Estimated by a model fitted to DFT

Calculations on Be on Si's site next to In on C's site in 4H-SiC (P63mc) with ML-HSE yield an association energy (isolated defects minus complex) for Be_Si[0] + In_C[2+] ⇌ (Be_Si–In_C)[2+] of 3.38 eV.
With ML-predicted HSE, we obtain for a germanium–fluorine defect pair (Ge_B–F_N) in h-BN an association energy (isolated defects minus complex) for F_N[2+] + Ge_B[+] ⇌ (F_N–Ge_B)[3+] of -1.6 eV.
Calculations on a vacancy–arsenic defect pair (V_Al–As_O) in theta-Al₂O₃ with surrogate HSE yield an association energy (isolated defects minus complex) for As_O[+] + V_Al[2-] ⇌ (As_O–V_Al)[-] of 4.37 eV.
Calculations on a defect pair of a vanadium interstitial and a hydrogen interstitial in monoclinic HfO₂ with ML-HSE yield an association energy (isolated defects minus complex) for neutral defects of 2.4 eV.